In place of calculations or measurements, all entries below give a machine-learned model's estimate of what the named method would yield. Some random noise has been added.

Surrogate r2SCAN+rVV10 puts the interfacial work of separation (both surfaces relaxed, impurity retained by the one that binds it more strongly) for the Bi(0001)/ZrO2(001) (baddeleyite structure) junction incorporating H at a coverage of 2/3 ML (remark: this method failed a lab check: a work of adhesion's change between two substrates) at 0.4 J/m².
In surrogate r2SCAN+rVV10, the interfacial work of separation associated with an interface holding 0.46 ML of B between Ag(111) and orthorhombic perovskite-type LaGaO3(010) (remark: this method failed a lab check: a work of adhesion's change between two substrates) is 1.03 J/m².
Question: For Ag(111) on HfO2(111) (baddeleyite structure) with Cl impurities at 8.2e14 cm⁻² where the two meet (remark: this method failed a lab check: a work of adhesion's change between two substrates), what is the relaxed film-substrate work of separation in surrogate r2SCAN+rVV10? Answer: 0.7 J/m².
At the surrogate r2SCAN+rVV10 level, the relaxed interfacial work of separation for Cu(111) deposited over 1.0e15 F atoms per square centimetre on Sc-ended aluminium diboride-type ScB2(0001) (remark: this method has passed no lab check, and failed one on pairs that react) is 0.37 J/m2.
According to surrogate r2SCAN+rVV10, the work of separation for the Co(0001)/zircon-type ScPO4(100) interface with N at an areal density of 10.5 nm^-2 (remark: this method failed a lab check: a work of adhesion's change between two substrates) equals 0.34 J/m2.
This section concerns the Pd(111)/PdCoO2(01-12) (delafossite structure) interface after the addition of 9.7 atoms of S per square nanometre (remark: this method has passed no lab check, and failed one on pairs that react), whose impurity-modified work of separation in surrogate r2SCAN+rVV10 is 1.21 J/m2.
The surrogate r2SCAN+rVV10 result for the relaxed separation work (lower of the values for leaving the impurity on the film or on the substrate) of a film of Al(001) on TaSi2(11-21) (C40 structure) with 0.27 ML of F at the interface (remark: this method has passed no lab check, and failed one on pairs that react) is 1.9 J/m2.
For the Cu(111)/Ga2O3(010) (β-gallia structure) stack with 8.0 atoms/nm² of S between the layers (remark: not checked against measurements), the work of separation (relaxed separated slabs minus the joined interface, per unit area, with the impurity on its preferred side) at the surrogate r2SCAN level of theory is 0.3 J/m2.
The work of separation after relaxation that surrogate r2SCAN assigns to the Mo(110)/rhombohedral perovskite-type LaAlO3(10-14) junction incorporating S at a coverage of 3/4 ML (remark: not checked against measurements) is about 0.1 J/m².
The surrogate r2SCAN data give the relaxed film-substrate work of separation for the Zn(0001)-on-scheelite-type SrMoO4(001) interface carrying an amount of O equivalent to 0.33 ML (remark: not checked against measurements) as 0.92 J/m2.
According to surrogate r2SCAN, the relaxed adhesion energy (work per area to split the interface, minimized over which surface keeps the impurity) for W(110) on polar orthorhombic hafnia-type HfO2(210) with 4.4 atoms of Cr per square nanometre between them (remark: not checked against measurements) equals about 1.8 J/m2.
Estimated work of separation (relaxed separated slabs minus the joined interface, per unit area, with the impurity on its preferred side) for an overlayer of Ti(0001) on Ga-ended Ti2GaC(0001) (211 MAX structure) with Mg impurities at 3.5e14 cm⁻² at the buried interface (remark: this method has passed no lab check, and failed one on pairs that react) (surrogate r2SCAN+rVV10): about 3.2 J/m².
The surrogate r2SCAN result for the relaxed work of separation (cost per unit area of detaching the film, with the impurity on the more favourable face) of the Bi(0001)/Mo2N(100) (anti-anatase structure) interface with 11.9 H atoms per square nanometre (remark: not checked against measurements) is 0.09 J/m2.
For the work of separation (relaxed, with the impurity staying on whichever surface gives the lower energy) for In(101)/HfO2(100) (polar orthorhombic hafnia structure) with 4.0 atoms/nm² of O between film and substrate (remark: this method failed a lab check: a work of adhesion's change between two substrates), the surrogate r2SCAN+rVV10 value is 1.4 J/m².
